Surrogate-model predictions

When mobile interstitial Co in charge state +1 in BN (F-43m) (zinc-blende) is calculated with ML-predicted r2SCAN, the migration energy is 1.6 eV.

When B(i) with charge -1 in tetragonal ZrO2 is calculated with ML-estimated HSE06, the migration energy is 1.71 eV.